Rough figures, taken from calculations and perturbed at random.

In the approximate r2SCAN meta-GGA description of Sr_La–N_O in rhombohedral perovskite LaAlO3 (remark: the host may rearrange around N_O–Sr_La(+1)), the metastable donor level (1+/0) above Ev is about 0.24 eV.
The approximate r2SCAN+rVV10 with HSE06 band edges result for the ΔEv (film relative to the substrate) of As2Te3(001)/CdP2(100) is 0.87 eV.
The approximate HSE06 hybrid DFT number for the Eb (neutral defects, positive means attraction) of Nb_Ti–Mg_Ti in anatase TiO2 (I41/amd) is 2.22 eV.
The entry for In0.5Ga0.5As on InP(001) with Cu incorporated interstitially at the interface (sheet concentration of 1.43×10¹⁴ atoms/cm²) records the approximate HSE06 hybrid DFT dopant energy at the interface relative to that in bulk In0.5Ga0.5As as 0.11 eV.
For Cl_O–C_O in α-Al2O3 (remark: C_O–Cl_O(+4) may not be converged; the host may rearrange around C_O–Cl_O(+3); the host may rearrange around C_O–Cl_O(+4)), approximate HSE06 hybrid DFT gives the transition level (4+/3+) below Ec as 6.2 eV.
The approximate r2SCAN meta-GGA result for the Eb (Ca_Y′ + V_Y× -> (Ca_Y-V_Y)′, positive means attraction) of V_Y–Ca_Y in cubic Y2O3 (remark: the host may rearrange around Ca_Y–v_Y(-1)) is about 0.25 eV.
The approximate r2SCAN+rVV10 data give the unrelaxed interfacial cleavage energy for the In(001)–monolayer WSSe (S side down) interface as 0.2 J/m².
For diffusion of oxygen-site sulfur via oxygen vacancies in SiO2 (P3221, α-quartz, charge state 0) (remark: At the highest saddle the closed shell isn't the lowest electronic state), the migration barrier along [0 0 1] at the approximate HSE06 hybrid DFT level of theory is about 5.2 eV.
For the junction between Cd0.375Hg0.625Se and CdSe, strained to CdSe (001), the ΔEc (second layer relative to the first layer) expected from approximate HSE06 + SOC is 0.87 eV.
Our approximate HSE06 hybrid DFT estimate of the Eb (neutral defects, positive means attraction) for Li_i–Al_Hf in monoclinic HfO2 (P21/c) is about 5.52 eV.
In approximate r2SCAN meta-GGA, the highest transition-state energy among solute hops associated with diffusion of tantalum-site copper via tantalum vacancies in TaN (P-6m2, WC-type) (remark: 2 of the search's elastic bands or relaxations gave no result, which could hide a lower path) is about 1.22 eV.
Method: approximate HSE06 hybrid DFT; property: Eb (neutral defects, positive means attraction); structure: Sn_Si–Pt_Si in diamond cubic Si; value: 0.1 eV.
The approximate r2SCAN+rVV10 with HSE06 band edges prediction for the ΔEv (film relative to the substrate) of rhombohedral LaAlO3(11-20)/Li2Se(110) is about -1.75 eV.
Modelling the As-doped a-Ni0.50Si0.50/Si contact (sample 4, dopant on Si site 3 in plane 3, with 4 Si neighbors) with approximate HSE06 + SOC, one finds that the change in electron Schottky barrier height is about -0.90 eV.
Modelling V_Ge–P_Ge in diamond-cubic Ge (Fd-3m) with approximate HSE06 hybrid DFT, one finds that the acceptor level (0/1-) below Ec is 0.1 eV.
The table lists the approximate r2SCAN+rVV10 work of separation (WoS) for TiIr3(100) grown on LiAlGe(100) (remark: this method failed a lab check: work of separation) as 3.93 J/m².
If approximate HSE06 hybrid DFT is used for Na_Zn–Li_Zn in wurtzite ZnO (P63mc) (remark: a level of Li_Zn(0) may be missing; Li_Zn probably holds its hole too weakly here; a level of Na_Zn may be missing), the resulting Eb (Fermi level at the valence band maximum, positive means attraction) is 0.26 eV.
Approximate r2SCAN meta-GGA puts the upper-bound estimate of the three-dimensional migration energy barrier for tantalum interstitial migration in HfZrO4 (Pc, ordered ferroelectric, charge state +5) (remark: The r2SCAN search in the smaller supercell gave a path whose top lies 0.3 eV above this path's highest saddle in that same cell; r2SCAN's barrier changed by -0.65 eV from the smaller supercell to the larger, so it may not be converged in the cell's size) at about 2.96 eV.
